Output of a DFT surrogate for known or invented materials

single-layer MoSe2 supported on IrO2(110); ML-r2SCAN+rVV10; unrelaxed work of separation: 0.5 J/m²